# Learned estimates of DFT results

Q: What does ML-r2SCAN+rVV10 give for amorphous (ZrO2)0.627(Lu2O3)0.108(La2O3)0.096(TiO2)0.169 (remark: a learned potential made the glass)?
A: The formation energy E_f is -3.7 eV per atom.

Q: What does ML-r2SCAN+rVV10 give for amorphous (HfO2)0.529(ZrO2)0.322(Sc2O3)0.149 (remark: a learned potential made the glass)?
A: The formation energy E_f is -3.7 eV per atom.

Task: estimate the ML-r2SCAN meta-GGA result for Co56Cr9B35 glass (at.%) (remark: a learned potential made the glass).
Answer: formation energy E_f 0.0 eV per atom

Q: What does ML-r2SCAN+rVV10 give for amorphous (B2O3)0.53(Ta2O5)0.47 (remark: a learned potential made the glass)?
A: The formation energy E_f is -2.8 eV per atom.

Task: estimate the ML-r2SCAN+rVV10 result for amorphous Si0.76B0.13Al0.11O0.844N0.691 (remark: a learned potential made the glass).
Answer: formation energy E_f -2.0 eV per atom

Q: What does ML-r2SCAN meta-GGA give for Fe55Al16B14P15 glass (at.%) (remark: a learned potential made the glass)?
A: The formation energy E_f is -0.1 eV per atom.

Task: estimate the ML-r2SCAN+rVV10 result for amorphous W82Al18 oxynitride with 59% N (remark: a learned potential made the glass).
Answer: formation energy E_f -1.4 eV per atom

Q: What does ML-r2SCAN+rVV10 give for amorphous Sb46Si16La38 (remark: a learned potential made the glass)?
A: The formation energy E_f is -0.7 eV per atom.

Q: What does ML-r2SCAN+rVV10 give for amorphous (ZnO)0.85(SiO2)0.15 (remark: a learned potential made the glass)?
A: The formation energy E_f is -1.8 eV per atom.

Task: estimate the ML-r2SCAN+rVV10 result for amorphous (TiO2)0.57(SiO2)0.43 (remark: a learned potential made the glass).
Answer: formation energy E_f -3.1 eV per atom

Q: What does ML-r2SCAN+rVV10 give for amorphous (Ta2O5)0.481(SiO2)0.519 (remark: a learned potential made the glass)?
A: The formation energy E_f is -3.0 eV per atom.

Task: estimate the ML-r2SCAN+rVV10 result for amorphous Si15Ge4Se58Te23 (remark: a learned potential made the glass).
Answer: formation energy E_f -0.2 eV per atom

Task: estimate the ML-r2SCAN+rVV10 result for amorphous (HfO2)0.487(Nb2O5)0.192(SiO2)0.231(La2O3)0.09 (remark: a learned potential made the glass).
Answer: formation energy E_f -3.3 eV per atom

Q: What does ML-r2SCAN+rVV10 give for amorphous (SnO2)0.817(Na2O)0.148(Ga2O3)0.036 (remark: a learned potential made the glass)?
A: The formation energy E_f is -1.8 eV per atom.

Task: estimate the ML-r2SCAN+rVV10 result for amorphous C80B12H8 (density 3.063 g/cm³) (remark: a learned potential made the glass).
Answer: formation energy E_f 0.6 eV per atom

Task: estimate the ML-r2SCAN+rVV10 result for amorphous Ta45Y38Zn17 oxide (remark: a learned potential made the glass).
Answer: formation energy E_f -3.2 eV per atom

Q: What does ML-r2SCAN meta-GGA give for Ni80Fe20 glass (at.%) (remark: a learned potential made the glass)?
A: The formation energy E_f is 0.1 eV per atom.

Q: What does ML-r2SCAN meta-GGA give for Co76W9B15 glass (at.%) (remark: a learned potential made the glass)?
A: The formation energy E_f is 0.1 eV per atom.

Q: What does ML-r2SCAN+rVV10 give for amorphous Ge19As12Sb24Se45 (at.%) (remark: a learned potential made the glass)?
A: The formation energy E_f is -0.1 eV per atom.

Q: What does ML-r2SCAN meta-GGA give for W77Mo16B7 glass (at.%) (remark: a learned potential made the glass)?
A: The formation energy E_f is 0.3 eV per atom.

Q: What does ML-r2SCAN+rVV10 give for amorphous (Al2O3)0.389(WO3)0.611 (remark: a learned potential made the glass)?
A: The formation energy E_f is -2.7 eV per atom.

Task: estimate the ML-r2SCAN meta-GGA result for amorphous Ca69Ta23Te5Ni3 (remark: a learned potential made the glass).
Answer: formation energy E_f 0.1 eV per atom

Q: What does ML-r2SCAN+rVV10 give for amorphous (SrO)0.53(ZrO2)0.29(TiO2)0.18 (remark: a learned potential made the glass)?
A: The formation energy E_f is -3.4 eV per atom.

Task: estimate the ML-r2SCAN+rVV10 result for amorphous Si0.57Mg0.21B0.12Zr0.1O1.258N0.315 (remark: a learned potential made the glass).
Answer: formation energy E_f -2.6 eV per atom

Task: estimate the ML-r2SCAN+rVV10 result for amorphous As34Sb35Te31 (at.%) (remark: a learned potential made the glass).
Answer: formation energy E_f 0.1 eV per atom

Task: estimate the ML-r2SCAN meta-GGA result for Ni69Si24B7 glass (at.%) (remark: a learned potential made the glass).
Answer: formation energy E_f -0.3 eV per atom

Q: What does ML-r2SCAN+rVV10 give for amorphous (HfO2)0.55(SiO2)0.28(TiO2)0.17 (remark: a learned potential made the glass)?
A: The formation energy E_f is -3.4 eV per atom.

Task: estimate the ML-r2SCAN meta-GGA result for Fe39Co35Ta13B13 glass (at.%) (remark: a learned potential made the glass).
Answer: formation energy E_f 0.0 eV per atom

Q: What does ML-r2SCAN meta-GGA give for Ti42Zr34Cu9B15 glass (at.%) (remark: a learned potential made the glass)?
A: The formation energy E_f is -0.1 eV per atom.

Q: What does ML-r2SCAN+rVV10 give for amorphous Al43B38Ni19 oxynitride with 48% N (remark: a learned potential made the glass)?
A: The formation energy E_f is -1.8 eV per atom.

Q: What does ML-r2SCAN+rVV10 give for amorphous Al0.55Zn0.45O0.992N0.189 (remark: a learned potential made the glass)?
A: The formation energy E_f is -2.3 eV per atom.

Task: estimate the ML-r2SCAN meta-GGA result for amorphous Fe70La20Si6Co4 (remark: a learned potential made the glass).
Answer: formation energy E_f 0.1 eV per atom